Provenance: each value below was estimated by a machine-learned model emulating the named method, and none was calculated or measured. Some random noise has been added.

The interfacial work of separation (both surfaces relaxed, impurity retained by the one that binds it more strongly) that ML-estimated r2SCAN assigns to W(110) on Co2Si-type Ni2Si(210) with 7.3e14 atoms/cm² of H trapped beneath the film (remark: not checked against measurements) is about 2.6 J/m².
Next is the 1NN complex of one Cr atom in an interstitial position with the Pd-on-W substitution in bulk 2H-WS2, where ML-estimated HSE06 puts the binding energy (neutral pair relative to its separate neutral parts, positive if bound) at about 2.3 eV.
Estimated interfacial work of separation for an interface holding a sheet density of 4.9e14 C atoms per cm² between Sr(111) and N-ended ε-Fe2N-type Ta2N(-12-11) (remark: this method has passed no lab check, and failed one on pairs that react) (ML-estimated r2SCAN+rVV10): about 1.7 J/m².
The binding energy (neutral pair relative to its separate neutral parts, positive if bound) that ML-estimated HSE06 assigns to a complex of substitutional Ag on the Ge site and substitutional Pt on the Si site at nearest-neighbour separation in SiGe, ordered as zinc blende (the real alloy is random) is 0.14 eV.
Using ML-estimated r2SCAN+rVV10, we find that the relaxed separation energy per unit area for Al3Sc(111) on 4H-type SiC(11-20) with C at an areal density of 8.4 nm^-2 between them (remark: this method failed its lab check) is 3.0 J/m2.
Note that the ML-estimated r2SCAN+rVV10 relaxed work of adhesion for the W(110)/B-ended CuAl2-type Mo2B(001) stack with 3.3 atoms/nm² of S between the layers (remark: this method has passed no lab check, and failed one on pairs that react) is 2.3 J/m2.
Result for SiGe, ordered as zinc blende (the real alloy is random) containing the Mn_Ge substitutional defect and interstitial Cr as nearest neighbours (remark: all defects neutral), ML-estimated HSE06 level, pair binding energy: 2.35 eV.
The predicted segregation energy (best interface site versus semiconductor bulk, negative values favour pile-up) for an interstitial B atom placed at the V2C-on-Si(001) interface (remark: an idealized interface), using ML-estimated r2SCAN, is -3.71 eV.
ML-estimated r2SCAN | a single Zr interstitial in the interfacial region of Yb/Si(001) (remark: an idealized interface) | segregation energy (minimum dopant energy over interface sites minus its energy within the semiconductor) | about -0.5 eV
